Estimates for ideal, clean interfaces

* Cmcm CsCuO(110) on F-43m ZnSe(110): ML-predicted r2SCAN+rVV10 ideal work of separation 0.3 J/m2
* tetragonal Ti4O5(001) with a cubic LaSb(100) overlayer: ML-predicted r2SCAN+rVV10 ideal work of separation 1.4 J/m2
* cubic CuCl(110) with a cubic LiGa(111) overlayer: ML-predicted r2SCAN+rVV10 (remark: this method failed a lab check: work of separation) ideal work of separation 0.9 J/m2
* tetragonal BaWO4(101) with an orthorhombic BaPdS2(010) overlayer: ML-predicted r2SCAN+rVV10 ideal work of separation 0.9 J/m2